Compound, Symmetry, System, Method, Result
GaAlSeS, P3m1, at 300 K, ML-r2SCAN meta-GGA, isotopically pure lattice thermal conductivity 22 W/(m K)
AuP, Imma, evaluated at temperature T = 300 K, ML-r2SCAN meta-GGA, isotopically pure lattice thermal conductivity 16 W/(m K)
Li4CrO5, I4, -, ML-r2SCAN meta-GGA, mean lattice thermal conductivity with one isotope of each element at 300 K by the Boltzmann equation in r2SCAN 5 W/(m K)
Sr2SiO4, Pnma, at 300 K, ML-r2SCAN meta-GGA, isotopically pure lattice thermal conductivity 4 W/(m K)
KLaTe2, R-3m, -, ML-r2SCAN meta-GGA, mean lattice thermal conductivity with one isotope of each element at 300 K by the Boltzmann equation in r2SCAN 2.7 W/(m K)
CdAl2SnAs4, I-42m, -, ML-r2SCAN meta-GGA, mean lattice thermal conductivity with one isotope of each element at 300 K by the Boltzmann equation in r2SCAN 15 W/(m K)
HfSnO4, Pnma, temperature: 300, ML-r2SCAN meta-GGA, mean lattice thermal conductivity with one isotope of each element at 300 K by the Boltzmann equation in r2SCAN 11 W/(m K)
Na3PSe4, Pnma, -, ML-r2SCAN meta-GGA, mean lattice thermal conductivity with one isotope of each element at 300 K by the Boltzmann equation in r2SCAN 0.5 W/(m K)
Pb3CuGe5O14, C2/c, -, ML-r2SCAN meta-GGA, mean lattice thermal conductivity with one isotope of each element at 300 K by the Boltzmann equation in r2SCAN 1.0 W/(m K)
BeSnAs2, I-42d, temperature: 300, ML-r2SCAN meta-GGA, mean lattice thermal conductivity with one isotope of each element at 300 K by the Boltzmann equation in r2SCAN 28 W/(m K)
Fe2Al2As2O9, Pbam, evaluated at temperature T = 300 K, ML-r2SCAN meta-GGA, isotopically pure lattice thermal conductivity 7 W/(m K)
Cd3Co2PtO9, Cm, evaluated at temperature T = 300 K, ML-r2SCAN+U, isotopically pure lattice thermal conductivity 5 W/(m K)
TlGeSbAuSe4, P2_1/m, evaluated at temperature T = 300 K, ML-r2SCAN meta-GGA, isotopically pure lattice thermal conductivity 0.4 W/(m K)
K(H2S)(SH), Cmc2_1, temperature: 300, ML-r2SCAN+rVV10, mean lattice thermal conductivity with one isotope of each element at 300 K by the Boltzmann equation in r2SCAN 0.9 W/(m K)
Sr2Al2SeS4, P-3m1, -, ML-r2SCAN+rVV10, mean lattice thermal conductivity with one isotope of each element at 300 K by the Boltzmann equation in r2SCAN 5 W/(m K)
Ho2HfS5, Pnma, evaluated at temperature T = 300 K, ML-r2SCAN meta-GGA, isotopically pure lattice thermal conductivity 3 W/(m K)